Ag$_{5}$Bi$_{4}$Mg$_{2}$ in Fmmm
functional: ML-r2SCAN
width of the photon-energy range with hyperbolic dispersion: 0.000 eV

Cu$_{2}$Ge$_{2}$La in P4/mmm
functional: ML-r2SCAN
width of the photon-energy range with hyperbolic dispersion: 0.000 eV

InSb$_{2}$Te$_{4}$ in Cmcm
functional: ML-r2SCAN+rVV10
width of the photon-energy range with hyperbolic dispersion: 0.001 eV

BaMg$_{3}$Pd$_{2}$ in Cmcm
functional: ML-r2SCAN
width of the photon-energy range with hyperbolic dispersion: 0.000 eV

MnNi12Sn3 in P-4m2
functional: ML-r2SCAN
width of the photon-energy range with hyperbolic dispersion: 0.000 eV

Ga$_{2}$SeTi$_{6}$ in I4/mmm
functional: ML-r2SCAN
width of the photon-energy range with hyperbolic dispersion: 0.000 eV

CaFe$_{3}$Rh$_{4}$ in P4/mmm
functional: ML-r2SCAN
width of the photon-energy range with hyperbolic dispersion: 0.000 eV

La2Rh4ZnAs3 in P-4m2
functional: ML-r2SCAN
width of the photon-energy range with hyperbolic dispersion: 0.000 eV

Au$_{8}$Ga$_{9}$Ni$_{4}$Sc$_{8}$Y$_{3}$Zr$_{4}$ in P4/nmm
functional: ML-r2SCAN
width of the photon-energy range with hyperbolic dispersion: 0.000 eV

Ba5La7Ga3Au2N6 in Amm2
functional: ML-r2SCAN+rVV10
width of the photon-energy range with hyperbolic dispersion: 0.000 eV

Cr24Ge6PdPt2 in P-4m2
functional: ML-r2SCAN
width of the photon-energy range with hyperbolic dispersion: 0.000 eV

SiPtCu in P4/nmm
functional: ML-r2SCAN
width of the photon-energy range with hyperbolic dispersion: 0.000 eV

SrPdGe2Si in I4mm
functional: ML-r2SCAN
width of the photon-energy range with hyperbolic dispersion: 0.000 eV

GePdZr$_{3}$ in P2$_{1}$/m
functional: ML-r2SCAN
width of the photon-energy range with hyperbolic dispersion: 0.000 eV

Pd$_{2}$TaTb in Pmma
functional: ML-r2SCAN
width of the photon-energy range with hyperbolic dispersion: 0.000 eV

Y6SnSe4 in I422
functional: ML-r2SCAN+rVV10
width of the photon-energy range with hyperbolic dispersion: 0.000 eV